Surrogate-model predictions

ML-estimated HSE06 run on wurtzite AlN, complex of O on the N site and Y on the Al site finished: E_bind (O_N (q = 0) + Y_Al (q = 0) → (O_N–Y_Al) (q = 0), energy released on pairing) = 0.92 eV
ML-estimated HSE06 run on monoclinic ZrO2 [P21/c], complex of interstitial Be and interstitial vanadium (remark: shallow levels aren't counted) finished: (0/1-) acceptor level above the valence band = 4.7 eV
ML-estimated HSE06 run on 2H-WS2 [P63/mmc], complex of Nb on the W site and interstitial vanadium (remark: shallow levels aren't counted) finished: (1+/0) donor level above the valence band = 1.11 eV
surrogate HSE06 run on m-HfO2, complex of N on the O site and N on the O site (remark: shallow levels aren't counted) finished: (4+/3+) transition level above the valence band = 1.28 eV
ML-predicted HSE06 run on alpha-quartz GeO2, complex of interstitial Fe and interstitial Mn (remark: shallow levels aren't counted) finished: (2+/1+) double donor level above the valence band = 2.92 eV
ML-HSE06 run on zinc-blende SiGe [F-43m], C on Si's site next to interstitial N, an ordered alloy (remark: shallow levels aren't counted) finished: (0/1-) acceptor level below the conduction band = 0.48 eV
ML-estimated HSE06 run on 4H-SiC, complex of Cu on the C site and Ti on the Si site finished: E_bind (Fermi energy at mid-gap, energy released on pairing) = 1.07 eV
surrogate HSE06 run on sphalerite (ZnS), complex of Br on the S site and C on the S site finished: E_bind (Br_S (q = +1) + C_S (q = 0) → (Br_S–C_S) (q = +1), energy released on pairing) = 0.29 eV
ML-HSE06 run on diamond cubic Si [Fd-3m], complex of a Si vacancy and interstitial vanadium (remark: shallow levels aren't counted) finished: (0/1-) acceptor level above the valence band = 0.76 eV
estimated HSE06 run on θ-Al2O3 [C2/m], Te on O's site next to interstitial Al finished: E_bind (Te_O (q = 0) + Al_i (q = +1) → (Te_O–Al_i) (q = +1), energy released on pairing) = 0.73 eV
ML-HSE06 run on hexagonal BN, complex of a missing B atom and interstitial Mn finished: E_bind (Fermi energy at the conduction band edge, energy released on pairing) = 4.34 eV
ML-estimated HSE06 run on MgO [Fm-3m], complex of C on the Mg site and Ga on the Mg site (remark: shallow levels aren't counted) finished: (1-/2-) double acceptor level above the valence band = 5.27 eV
ML-HSE06 run on zinc-blende GaP [F-43m], complex of Nb on the Ga site and interstitial N finished: E_bind (Fermi energy at mid-gap, energy released on pairing) = 1.15 eV
ML-estimated r2SCAN run on bixbyite In2O3 [Ia-3], interstitial Sb (Sb_i) diffusion, charge state +1 finished: migration barrier = 1.11 eV
surrogate HSE06 run on zinc-blende GaAs [F-43m], complex of antisite As on the Ga sublattice and K on the Ga site (remark: shallow levels aren't counted) finished: (2+/1+) double donor level above the valence band = 0.03 eV
ML-HSE06 run on α-CaF2, complex of Cd on the Ca site and Si on the Ca site (remark: shallow levels aren't counted) finished: (3-/4-) transition level below the conduction band = 0.34 eV
ML-HSE06 run on wurtzite GaN, complex of C on the N site and interstitial Na finished: E_bind (neutral pair from neutral constituents, energy released on pairing) = 3.06 eV
estimated HSE06 run on wurtzite ZnO, complex of P on the O site and a missing Zn atom (remark: shallow levels aren't counted) finished: (2+/1+) double donor level above the valence band = 1.16 eV
ML-predicted HSE06 run on zinc-blende AlAs [F-43m], complex of Mn on the Al site and Nb on the Al site finished: E_bind (Mn_Al (q = 0) + Nb_Al (q = +2) → (Mn_Al–Nb_Al) (q = +2), energy released on pairing) = 0.21 eV
ML-estimated HSE06 run on zinc-blende InP [F-43m], Te on P's site next to interstitial H finished: E_bind (neutral pair from neutral constituents, energy released on pairing) = 0.7 eV
ML-predicted HSE06 run on α-quartz SiO2 [P3221], complex of Br on the O site and interstitial N (remark: shallow levels aren't counted) finished: (1+/0) donor level above the valence band = 1.92 eV
surrogate HSE06 run on zircon (ZrSiO4), complex of Sc on the Zr site and interstitial Cl finished: E_bind (Sc_Zr (q = 0) + Cl_i (q = +1) → (Sc_Zr–Cl_i) (q = +1), energy released on pairing) = 1.2 eV
ML-estimated HSE06 run on anatase (TiO2), complex of Be on the Ti site and Br on the O site finished: E_bind (Be_Ti (q = -2) + Br_O (q = +1) → (Be_Ti–Br_O) (q = -1), energy released on pairing) = 1.2 eV
ML-HSE06 run on bixbyite Y2O3, complex of Lu on the Y site and interstitial vanadium finished: E_bind (Lu_Y (q = 0) + vanadium_i (q = +2) → (Lu_Y–vanadium_i) (q = +2), energy released on pairing) = 0.13 eV
ML-predicted HSE06 run on β-Ga2O3 [C2/m], complex of antisite Ga on the O sublattice and Ge on the Ga site finished: E_bind (Fermi energy at the conduction band edge, energy released on pairing) = 1.19 eV
estimated HSE06 run on 2H-MoS2 [P63/mmc], complex of Ca on the Mo site and interstitial C (remark: shallow levels aren't counted) finished: (0/1-) acceptor level above the valence band = 1.24 eV
estimated HSE06 run on diamond (C), complex of Mn on a lattice site and a C interstitial finished: E_bind (Mn_C (q = +1) + C_i (q = 0) → (Mn_C–C_i) (q = +1), energy released on pairing) = 4.08 eV
surrogate HSE06 run on beta-Si3N4, complex of C on the Si site and Fe on the Si site finished: E_bind (Fermi energy at the valence band edge, energy released on pairing) = 0.44 eV
ML-HSE06 run on HfZrO4 [Pc], complex of Sr on the Zr site and interstitial Li, ordered alloy phase (remark: shallow levels aren't counted) finished: (2+/1+) double donor level above the valence band = 0.51 eV